Estimates, from a fitted model

For each compound: ML-estimated lattice constant [Å]; ML-estimated Young's modulus [GPa]; ML-estimated formation enthalpy [eV/atom]
R-3m YGe2O9 8.04, 69, -1.7
Fe3Rh0.98Ga0.02N (Pm-3m, #221) 3.862, 206, -0.14
MgEu2Sb2 (P63/mmc, #194) 6.83, 65, -1.1
Fd-3m Hf0.18Zr0.82Zn2 8.19, 156, -0.39
Sn2Ir4PtHo (R-3m, #166) 5.001, 187, -0.56
GaNaSe2 (R-3m, #166) 4.614, 47.8, -1.0
InPt2Hf (Fm-3m, #225) 6.34, 105, -0.9
Ni3Fe2Ga (P63/mmc, #194) 3.705, 150, -0.22
Lu3Ge13Ir3.92Rh0.08 (Pm-3n, #223) 8.45, 145, -0.52
Pr2Sr3O5Cl2 (I4/mmm, #139) 4.160, 99, -3.4
Au2Ge (I4/mmm, #139) 5.227, 66, 0.01
Lu0.9Gd0.1H3O3 (P63/m, #176) 7.25, 87, -2.1
R-3c LaZn0.93Ni0.07O3 5.556, 149, -2.7
Sn17Na2Rb (Fd-3m, #227) 15.37, 37.6, -0.13
Ga3LiRb2F12 (R-3m, #166) 6.075, 64, -3.1
Pm-3m SnCo2.75Cu0.25C 4.285, 209, -0.01